Learned estimates of DFT results for real and hypothetical materials

We ran ML-r2SCAN+rVV10 on La₆CdP₄ (Cmcm) and found that its bulk resistivity times mean free path along the axis where the product is largest is 130 ×10⁻¹⁶ Ω m².
We ran ML-r2SCAN on Hf₄Be (C2/c) and found that its bulk resistivity times mean free path along the axis where the product is largest is 27.9 ×10⁻¹⁶ Ω m².
When Ca2Sc3Sb5Pt30 (P21/m) is calculated with ML-r2SCAN, the bulk resistivity times mean free path along the axis where the product is largest is 41.6 ×10⁻¹⁶ Ω m².
When Zr₂₇VTe₂₆ (P-6m2) is calculated with ML-r2SCAN, the bulk resistivity times mean free path along the axis where the product is largest is 86 ×10⁻¹⁶ Ω m².
We ran ML-r2SCAN on Ba₅Li₄EuCu₃ (C2/m) and found that its bulk resistivity times mean free path along the axis where the product is largest is 57 ×10⁻¹⁶ Ω m².
We ran ML-r2SCAN on MnNb₄Al (I4/mcm) and found that its bulk resistivity times mean free path along the axis where the product is largest is 22.1 ×10⁻¹⁶ Ω m².
When Y₁₄Sc₂CoRu₇ (C2/m) is calculated with ML-r2SCAN, the bulk resistivity times mean free path along the axis where the product is largest is 41.1 ×10⁻¹⁶ Ω m².
We ran ML-r2SCAN on SrCu2InS4 (I-42m) and found that its bulk resistivity times mean free path along the axis where the product is largest is 129 ×10⁻¹⁶ Ω m².